Machine-learning estimates for possibly hypothetical materials (not calculations):

Calculations on a-Ge$_{10}$Sb$_{67}$Te$_{23}$ with ML-r²SCAN+rVV10 (remark: a learned potential made the glass) yield a formation energy of 0.10 eV/atom.
With ML-r²SCAN+rVV10, we obtain for a-Ag$_{45}$Ge$_{15}$Te$_{40}$ (remark: a learned potential made the glass) a formation energy of 0.03 eV/atom.
Calculations on a-Mg$_{0.46}$Ba$_{0.44}$B$_{0.1}$O$_{0.592}$N$_{0.305}$ with ML-r²SCAN+rVV10 (remark: a learned potential made the glass) yield a formation energy of -2.08 eV/atom.
With ML-r²SCAN+rVV10, we obtain for amorphous Na78Si14Mg8 oxide (remark: a learned potential made the glass) a formation energy of -2.21 eV/atom.
With ML-r²SCAN+rVV10, we obtain for amorphous 51.4ZrO$_{2}$–36.9TiO$_{2}$–11.7Bi$_{2}$O$_{3}$ (mol%) (remark: a learned potential made the glass) a formation energy of -3.14 eV/atom.
Calculations on amorphous In28Te61Se11 with ML-r²SCAN+rVV10 (remark: a learned potential made the glass) yield a formation energy of -0.23 eV/atom.
Calculations on a-Si$_{0.72}$Y$_{0.23}$Ba$_{0.05}$O$_{0.597}$N$_{0.825}$ with ML-r²SCAN+rVV10 (remark: a learned potential made the glass) yield a formation energy of -2.06 eV/atom.
With ML-r²SCAN+rVV10, we obtain for amorphous Co88P12 oxide (remark: a learned potential made the glass) a formation energy of -1.77 eV/atom.
With ML-r²SCAN+rVV10, we obtain for amorphous 69.7SiO$_{2}$–27.7MgO–2.6B$_{2}$O$_{3}$ (mol%) (remark: a learned potential made the glass) a formation energy of -2.94 eV/atom.
Calculations on amorphous B33As28Te39 with ML-r²SCAN+rVV10 (remark: a learned potential made the glass) yield a formation energy of 0.06 eV/atom.
Calculations on amorphous 80.2SiO$_{2}$–15B$_{2}$O$_{3}$–4.8Ta$_{2}$O$_{5}$ (mol%) with ML-r²SCAN+rVV10 (remark: a learned potential made the glass) yield a formation energy of -2.88 eV/atom.
Calculations on a-Sn$_{40}$Te$_{60}$ with ML-r²SCAN+rVV10 (remark: a learned potential made the glass) yield a formation energy of -0.08 eV/atom.
Calculations on amorphous Hf65Al35 oxide with ML-r²SCAN+rVV10 (remark: a learned potential made the glass) yield a formation energy of -3.57 eV/atom.
With ML-r²SCAN+rVV10, we obtain for a-Ge$_{9}$Se$_{34}$S$_{57}$ (remark: a learned potential made the glass) a formation energy of 0.01 eV/atom.
Calculations on amorphous Cu49Co30Si17P4 oxide with ML-r²SCAN+rVV10 (remark: a learned potential made the glass) yield a formation energy of -1.77 eV/atom.
Calculations on a-Hf$_{0.6}$Sc$_{0.4}$O$_{0.996}$N$_{0.536}$ with ML-r²SCAN+rVV10 (remark: a learned potential made the glass) yield a formation energy of -3.03 eV/atom.